ML-r2SCAN meta-GGA gives Tl<sub>3</sub>Co/a-Al<sub>2</sub>O<sub>3</sub> (remark: a learned potential made the glass; this method failed a lab check) a Φ<sub>m</sub>,eff of 3.80 eV. ML-r2SCAN meta-GGA predicts that HfLa/a-HfO<sub>2</sub> (remark: a learned potential made the glass; this method failed a lab check) has a Φ<sub>m</sub>,eff of 3.30 eV. ML-r2SCAN meta-GGA predicts that IrCu/a-Al<sub>2</sub>O<sub>3</sub> (remark: a learned potential made the glass; this method failed a lab check) has a Φ<sub>m</sub>,eff of 4.41 eV. ML-r2SCAN meta-GGA gives Pd<sub>3</sub>Zr/a-Al<sub>2</sub>O<sub>3</sub> (remark: a learned potential made the glass; this method failed a lab check) a Φ<sub>m</sub>,eff of 4.42 eV. ML-r2SCAN meta-GGA predicts that crystalline Ta3RuC4 on amorphous Al2O3 with 7 O/nm² between them (remark: a learned potential made the glass; this method failed a lab check) has a Φ<sub>m</sub>,eff of 4.55 eV. ML-r2SCAN meta-GGA gives crystalline Cr<sub>3</sub>W/a-HfSiO<sub>4</sub>, interfacial oxygen 2 nm⁻² (remark: a learned potential made the glass; this method failed a lab check) a Φ<sub>m</sub>,eff of 4.34 eV. ML-r2SCAN meta-GGA gives TiTl/a-HfO<sub>2</sub>, interfacial oxygen 7 nm⁻² (remark: a learned potential made the glass; this method failed a lab check) a Φ<sub>m</sub>,eff of 4.02 eV. ML-r2SCAN meta-GGA predicts that Pt<sub>3</sub>Be/a-HfO<sub>2</sub>, interfacial oxygen 7 nm⁻² (remark: a learned potential made the glass; this method failed a lab check) has a Φ<sub>m</sub>,eff of 5.83 eV. ML-r2SCAN meta-GGA predicts that SbSr/a-HfO<sub>2</sub>, interfacial oxygen 2 nm⁻² (remark: a learned potential made the glass; this method failed a lab check) has a Φ<sub>m</sub>,eff of 3.85 eV. ML-r2SCAN meta-GGA predicts that NiRh on amorphous HfSiO4 with 4.5 O/nm² between them (remark: a learned potential made the glass; this method failed a lab check) has a Φ<sub>m</sub>,eff of 5.54 eV. ML-r2SCAN meta-GGA gives crystalline NbZr on amorphous ZrO2 with 2 O/nm² between them (remark: a learned potential made the glass; this method failed a lab check) a Φ<sub>m</sub>,eff of 3.60 eV. ML-r2SCAN meta-GGA predicts that Ag<sub>3</sub>Sn/a-SiO<sub>2</sub> (remark: a learned potential made the glass; this method failed a lab check) has a Φ<sub>m</sub>,eff of 4.14 eV.